Estimated by a model fitted to DFT

[ML-HSE06] cubic Sc₂O₃ in Ia3̄, Zr_{Sc}-Zn_{Sc} complex (remark: shallow levels aren't counted): transition level above valence band (0/-2) = 5.26 eV
[ML-predicted HSE06] CuAu-I ordered InGaAs2 in P-4m2, Ag on In's site next to P on Ga's site, an ordered alloy: binding energy (positive if they attract) (Fermi level at the valence band's top) = 0.6 eV
[surrogate HSE06] beta-Ga₂O₃ in C2/m, In_{Ga}-As_{Ga} complex: binding energy (positive if they attract) (As_Ga(0) + In_Ga(0) → As_Ga–In_Ga(0)) = 0.05 eV
[ML-predicted HSE06] HfZrO4 in Pc, Ag on Hf's site next to Ga on Hf's site, an ordered alloy (remark: shallow levels aren't counted): transition level above valence band (0/-1) = 0.98 eV
[ML-estimated HSE06] magnesium oxide MgO, Coᵢ-Zn_{Mg} complex: binding energy (positive if they attract) (Zn_Mg(0) + Co_i(-1) → Zn_Mg–Co_i(-1)) = 0.78 eV
[ML-HSE06] Si, defect pair of a vanadium interstitial defect and a nitrogen interstitial defect: binding energy (positive if they attract) (N_i(-1) + vanadium_i(+1) → N_i–vanadium_i(0)) = 2.29 eV
[ML-estimated HSE06] ZrSiO₄ in I4₁/amd, S_{O}-Cl_{O} complex (remark: shallow levels aren't counted): transition level above valence band (+5/+3) = 0.46 eV
[surrogate HSE06] anatase TiO2 in I41/amd, Cl on O's site next to In on Ti's site: binding energy (positive if they attract) (Cl_O(+3) + In_Ti(-1) → Cl_O–In_Ti(+2)) = 0.48 eV
[ML-estimated HSE06] zinc-blende ZnS in F4̄3m, V_{Zn}-Ni_{Zn} complex (remark: shallow levels aren't counted): transition level above valence band (-2/-3) = 3.09 eV
[ML-predicted HSE06] zinc-blende Si₀.₅Ge₀.₅ in F4̄3m, Mn_{Si}-C_{Si} complex, alloy in an ordered configuration: binding energy (positive if they attract) (C_Si(0) + Mn_Si(0) → C_Si–Mn_Si(0)) = 0.17 eV
[ML-predicted HSE06] hafnon (HfSiO₄), Fᵢ-Be_{Hf} complex (remark: shallow levels aren't counted): transition level above valence band (+1/0) = 0.73 eV
[ML-predicted HSE06] InGaZnO4 in P2/m, Li on Zn's site next to Sr on Ga's site, an ordered alloy: binding energy (positive if they attract) (Li_Zn(0) + Sr_Ga(0) → Li_Zn–Sr_Ga(0)) = 0.67 eV
[surrogate HSE06] orthorhombic YF₃, palladium interstitial migration, q=+2: migration barrier = 1.93 eV
[ML-r²SCAN] 4H-SiC, manganese interstitial migration, q=+2: migration barrier = 2.91 eV
[estimated HSE06] alpha-Al2O3 in R-3c, C on O's site next to interstitial vanadium (V, which isn't a vacancy) (remark: shallow levels aren't counted): transition level above valence band (+2/+1) = 3.2 eV
[surrogate HSE06] 2H-MoS2 in P63/mmc, Be on Mo's site next to Sc on Mo's site: binding energy (positive if they attract) (Be_Mo(-1) + Sc_Mo(-1) → Be_Mo–Sc_Mo(-2)) = 0.58 eV
[ML-estimated HSE06] rutile SnO2 in P42/mnm, C on O's site next to Fe on Sn's site: binding energy (positive if they attract) (between neutral defects) = 0.98 eV
[ML-HSE06] bixbyite In₂O₃ in Ia3̄, Ti_{In}-Be_{In} complex: binding energy (positive if they attract) (Fermi level at mid-gap) = 0.48 eV
[ML-predicted HSE06] o-HfO₂ in Pca2₁, Se_{O}-Ca_{Hf} complex (remark: shallow levels aren't counted): transition level above valence band (0/-2) = 2.32 eV
[estimated HSE06] monoclinic ZrO₂, Kᵢ-Be_{Zr} complex: binding energy (positive if they attract) (Be_Zr(0) + K_i(+1) → Be_Zr–K_i(+1)) = 1.21 eV
[estimated HSE06] indium phosphide InP, Naᵢ-F_{P} complex (remark: shallow levels aren't counted): transition level above valence band (+3/+1) = 0.49 eV
[ML-HSE06] α-quartz SiO₂, N_{O}-Be_{Si} complex (remark: shallow levels aren't counted): transition level above valence band (-2/-3) = 6 eV
[estimated HSE06] aluminum nitride AlN, Sc_{Al}-Nb_{Al} complex (remark: shallow levels aren't counted): transition level above valence band (+1/0) = 3.76 eV
[ML-HSE06] hexagonal BN, W_{B}-P_{B} complex: binding energy (positive if they attract) (between neutral defects) = 1.24 eV